These calculated values have been blurred a little, so none is exact.

The approximate r2SCAN+rVV10 with HSE06 band edges functional places the Schottky barrier Φ_n for 1L-WSe₂/HfTe₂ (remark: this method failed a lab check: a barrier's change between two contacts, against spectra) at about 1.29 eV.
Method: approximate PBE0; property: triple acceptor level (-2/-3) above E_v; structure: a complex of interstitial H and Ta incorporated on the Hf sublattice (Hᵢ–Ta_Hf) in ordered Hf₀.₅Zr₀.₅O₂ (Pc, an ordered alloy) (remark: some electrons of Ta_Hf–H_i(-3) may be the host's own); value: 4.6 eV.
The value we adopt for the approximate r2SCAN partitioning energy (bulk Ge minus bulk Si₀.₂₅Ge₀.₇₅) of In in place of Ge or Si at the interface of Ge on Si0.25Ge0.75(001) (1.59×10¹⁴ per cm²) (remark: the alloy is an ordered stand-in) is -0.11 eV.
Within the approximate HSE06 approximation, the triple acceptor level (-2/-3) below E_c for a Si vacancy (V_Si) in zinc-blende Si₀.₅Ge₀.₅ (F4̄3m, an ordered alloy) takes the value -0.07 eV.
The approximate r2SCAN data give the E_seg (relative to bulk Si₀.₇₅Ge₀.₂₅) for Sb_Ge or Sb_Si at the Si₀.₇₅Ge₀.₂₅/Si(001) interface (0.84×10¹⁴ per cm²) (remark: the alloy is an ordered stand-in) as 0.0 eV.
For the conduction band offset (BiOCl relative to MoSTe) for 1L-BiOCl/1L-MoSTe (remark: unreliable, as it has next to no gap), the approximate r2SCAN+rVV10 with HSE06 band edges value is -1.4 eV.
Modelling MoSe₂(0001) deposited on ZnTe(110) with approximate r2SCAN+rVV10 with HSE06 band edges, one finds that the conduction band offset (MoSe₂ relative to ZnTe) is -0.69 eV.
Using approximate r2SCAN, we find that the unrelaxed work of separation for Mg₃Re/SiO₂ (remark: a learned potential made the glass) is about 1.46 J/m^2.
The value we adopt for the approximate r2SCAN E_seg (relative to bulk InP) of Se in place of As or P at the interface of In0.5Al0.5As on InP(001) (1.43×10¹⁴ per cm²) is 0.03 eV.
We report the approximate r2SCAN+rVV10 with HSE06 band edges Schottky barrier Φ_n for ZrIr₃(110)/GdScO₃(100) (remark: this method failed a lab check: a barrier's change between two metals on one substrate; 4f levels left out) as 2.83 eV.
